Values estimated by a neural network for possibly hypothetical materials (not simulated directly):

[ML-r²SCAN] ScCu2Ag [Pmmn]: density of states at the Fermi energy = 0.479 per eV per atom
[ML-r2SCAN with HSE06 band edges] Cs2PbV2O7 [R-3m], V vacancy, in the growth that favours it most (remark: further charges may be stable): E_f(q = -1, EF = E_VBM) = 6.45 eV